formula, method, remark, ε(0)
non-crystalline Al0.92Sc0.08O1.167N0.222, ML-r²SCAN, a learned potential made the glass, 9.6
amorphous Ta62Bi22C8Sr8 oxide, ML-r²SCAN, a learned potential made the glass, 20.0